# Machine-learning estimates for materials that may not exist

Calculations on the (21-30) face of Ga3RuSr2 in P63/mmc with ML-r²SCAN yield a surface energy σ of 0.79 J/m^2.
Calculations on the (131) face of CeK2Li2S4 in C2/m with ML-r²SCAN yield a surface energy σ of 0.37 J/m^2.
With ML-r2SCAN+rVV10, we obtain for the (31-1) face of Br3CsZn in C2/c a surface energy σ of 0.21 J/m^2.
With ML-r²SCAN, we obtain for the (100) surface of PdAgAu2 in Fm-3m a surface energy σ of 1.27 J/m^2.
Calculations on the (001) face of BaCrN4Th in P21/m with ML-r²SCAN yield a surface energy σ of 0.56 J/m^2.
Calculations on the (10-12) face of CaZn3 in P63/mmc with ML-r²SCAN yield a surface energy σ of 0.84 J/m^2.
Calculations on the (1-31) face of C16Nb7RhTa8 in P-1 with ML-r²SCAN yield a surface energy σ of 1.53 J/m^2.
With ML-r2SCAN+rVV10, we obtain for the (10-14) face of CaPd2Sb2 in R-3m a surface energy σ of 0.76 J/m^2.
Calculations on the (111) face of In3RbS5 in C2/m with ML-r²SCAN yield a surface energy σ of 0.34 J/m^2.
Calculations on the (001) surface of Y3Ti2N4 in C2/m with ML-r²SCAN yield a surface energy σ of 1.75 J/m^2.
Calculations on the (0001) face of Se2TeY2 in R-3m with ML-r²SCAN yield a surface energy σ of 0.03 J/m^2.
Calculations on the (101) face of Ag8F28MgSc4Zn3 in P-1 with ML-r²SCAN yield a surface energy σ of 0.49 J/m^2.
Calculations on the (10-11) face of O9Se3 in R3m with ML-r²SCAN yield a surface energy σ of 0.14 J/m^2.
Calculations on the (130) surface of Li4OsO5 in I4/m with ML-r²SCAN yield a surface energy σ of 0.74 J/m^2.
With ML-r²SCAN, we obtain for the (001) face of Cs2Ni3Se4 in Fmmm a surface energy σ of 0.11 J/m^2.
With ML-r2SCAN+D4, we obtain for the (10-11) face of Ge3S2Te in P3m1 a surface energy σ of 0.28 J/m^2.
Calculations on the (010) face of CuKSe4Tb2 in Cmcm with ML-r²SCAN yield a surface energy σ of 0.41 J/m^2.
Calculations on the (100) face of AgAu2Cu2 in P4/mbm with ML-r²SCAN yield a surface energy σ of 1.15 J/m^2.
Calculations on the (023) face of Ga3Rh in Cmcm with ML-r²SCAN yield a surface energy σ of 1.04 J/m^2.
With ML-r²SCAN, we obtain for the (11-20) face of In2Mg2S4Se2Sn in R3m a surface energy σ of 0.41 J/m^2.
Calculations on the (101) face of PScV in Pnma with ML-r²SCAN yield a surface energy σ of 1.86 J/m^2.
Calculations on the (130) face of BeO5Sn2 in Cmcm with ML-r²SCAN yield a surface energy σ of 1.04 J/m^2.
With ML-r²SCAN, we obtain for the (10-12) face of PuSe in R-3m a surface energy σ of 0.83 J/m^2.
With ML-r2SCAN+rVV10, we obtain for the (10-10) face of Rh2SmZn3 in P6/mmm a surface energy σ of 1.61 J/m^2.